# Learned estimates of DFT results

ML-r2SCAN run on Pt3Ba on ZrO2 (remark: a learned potential made the glass; this method failed a lab check) finished: effective work function = 3.9 eV